The numbers that follow are not calculations or measurements: all are machine-learned estimates of what the specified method would give. Some random noise has been added.

If estimated HSE is used for vanadium replacing germanium paired with a boron interstitial defect in zinc-blende Si0.5Ge0.5 (compositionally ordered alloy), the resulting association energy for neutral pair from neutral constituents (positive means attraction) is about 2.1 eV.
The stepwise interstitial binding energy obtained with estimated HSE for the defect in Ge made by adding an interstitial Ta atom to a single In4V defect (remark: all defects neutral) is 1.5 eV.
For the (Sc_i + Si_O) complex in ceria (CeO2) (Fm-3m), we find the estimated HSE complex binding energy for neutral pair from neutral constituents (> 0 is attractive) to be about 1.06 eV.
For reference, the estimated r²SCAN segregation energy (energy change on moving the dopant from inside the semiconductor to its most stable interface site) for one B atom in an interstitial position sitting between the Sb film and the Si(001) surface (remark: an idealized interface) is -2.3 eV.
Method: estimated HSE; property: E_bind (positive = bound) for neutral defects; structure: the Bi–Mn complex (Bi_Ge–Mn_i) in zinc-blende SiGe (F-43m, ordered alloy); value: 0.5 eV.
Entry for an interface holding 1.0e15 O atoms per square centimetre between Pb(001) and Ti-ended 211 MAX-structured Ti<sub>2</sub>AlC(0001) (remark: this method has passed no lab check, and failed one on pairs that react): estimated r2SCAN+rVV10 relaxed work of adhesion = about 0.5 J/m^2.
Note that the estimated HSE binding energy (positive if they attract) (between neutral defects) for Mn at the Zn position paired with vanadium at the Zn position in ZnO (zinc monoxide) is 0.1 eV.
At the estimated r²SCAN level, the segregation energy (dopant energy at the best interface site minus that inside the semiconductor) for the Li interstitial at the interface between Bi and Ge(111) (remark: an idealized interface) is -0.39 eV.
Q: What is the estimated HSE binding energy (positive if they attract) (between neutral defects) for interstitial Cl next to interstitial F in anatase TiO2 (I41/amd)? A: 0.7 eV.
Our estimated r²SCAN estimate of the segregation energy per atom (most stable interface position minus a position inside the semiconductor) for an interstitial Ni atom at the Ge(111) face beneath a layer of Ir<sub>2</sub>Si (Co2Si type) (remark: an idealized interface) is -2.0 eV.
Result for rhombohedral perovskite-structured LaAlO<sub>3</sub>(10-14) coated with Ru(0001), with an amount of Al equivalent to 1/2 ML at the boundary (remark: this method failed a lab check: a work of adhesion's change between two substrates), estimated r2SCAN+rVV10 level, relaxed interfacial work of separation: 1.90 J/m^2.
If estimated r²SCAN is used for an interface between Rh<sub>2</sub>Sn (relaxed from COD 1522864) and Ge(001) containing interstitial Cu (remark: an idealized interface), the resulting interface segregation energy is -1.6 eV.
For reference, the estimated HSE association energy (positive means attraction) for neutral pair from neutral constituents for Al on Ge's site next to interstitial Pd in diamond-cubic Ge (Fd-3m) is 1.1 eV.
Entry for Si on O's site next to W on Al's site in rhombohedral LaAlO3 (R-3c): estimated HSE binding energy (positive if they attract) (between neutral defects) = about 1.21 eV.
Applied to the Se_Si substitutional defect at the interface of SiGe(001) with an overlayer of Rh<sub>2</sub>Si (remark: an idealized interface), estimated r²SCAN gives the interfacial segregation energy as about -2.1 eV.
The estimated r2SCAN+rVV10 data give the relaxed separation energy per unit area for niobium monoxide-structured NbO(110) coated with Sn(100), with 4.7 atoms/nm² of H at the boundary (remark: this method has passed no lab check, and failed one on pairs that react) as 1.63 J/m^2.
Modelling a vacancy whose nearest neighbours include one Be and three Sn in α-germanium with estimated HSE, one finds that the total association energy (energy released when the vacancy and all dopants come together, all species neutral) is about 2.8 eV.
